Machine-learned estimates follow: all values approximate what the named method would give, and none is a calculation or measurement. Some random noise has been added.

In this work, the segregation energy per dopant atom for an extra Cr atom between lattice sites where a-Ho0.7Si0.3O1.41N0.16 meets Ge(100) (remark: an idealized interface; a learned potential made the glass) at the ML-estimated DFT-r2SCAN level is -4.1 eV.
In the case of an interface between Lu5Si3 and Ge(100) containing Al at an interstitial site (remark: an idealized interface), the bulk-to-interface transfer energy (dopant energy at the best interface site minus that in the semiconductor) from ML-estimated DFT-r2SCAN is -2.92 eV.
Next is the Ni3Sn4/Si(100) heterointerface hosting a single vanadium interstitial (remark: an idealized interface), where ML-estimated DFT-r2SCAN puts the bulk-to-interface segregation energy at -2.0 eV.
In the ML-estimated DFT-r2SCAN description of the As_Si substitutional defect at the YGa6/Si(100) interface (remark: an idealized interface), the dopant segregation energy (positive if the dopant prefers the semiconductor interior to every interface site) is about -0.93 eV.
Result for a substitutional Bi atom at the SiGe(110) face beneath a layer of Mn5Ge3 (remark: an idealized interface), ML-estimated DFT-r2SCAN level, interface segregation energy (lowest-energy interface site minus semiconductor bulk site): -1.0 eV.
In ML-estimated DFT-r2SCAN, the segregation energy (energy change on moving the dopant from inside the semiconductor to its most stable interface site) associated with substitutional In at the plane of contact between a-Y0.8Sr0.2O1.4 and Si(100) (remark: an idealized interface; a learned potential made the glass) is -0.4 eV.
